Estimates, from a fitted model

# ML-estimated band gap [eV]; ML-estimated rigidity modulus [GPa]
La2V0.2P0.8NiO6 = 2.3, 62
MgSiSb2 = 1.4, 21.9
CsCeTe4 = 1.0, 13.7
S3Au0.3Pt0.7 = 1.1, 20.2
Cs2Ta4O11 = 3.9, 58
LiCaO0.2Sb0.8 = 1.4, 34.2
NaCdP3O9 = 6.0, 31.2
Bi1.63Sb0.37Te2S = 0.26, 19.6
Mn2Os2O7 = 0.62, 75
MoSe1.3Te0.7 = 1.3, 32.2
CuBiSe2 = 0.67, 19.7
La1.62Sb0.38YO4Cl = 3.8, 40.2
Ca4Sb2O9 (space group P21/c) = 4.4, 70
Cd2SnS4 = 2.2, 19.0
Rb3EuTe2O9 (space group P63/mmc) = 3.1, 31.5
Rb4FeCl6 = 3.3, 8.6
Ni2YNbO6 = 2.6, 77
Al0.06Ga0.94P = 2.3, 54
Ga1.5In0.5SnGeS6 = 2.2, 17.4
Rb2TiVF11 = 3.7, 11.4
Li1.99K0.01BaV4O12 = 2.7, 25.1
In0.9Ga0.1Bi0.0318As0.9682 = 0.41, 28.8
K6YbLu3O4F10 = 4.7, 31.3
CsI0.85Br0.15 = 5.9, 7.2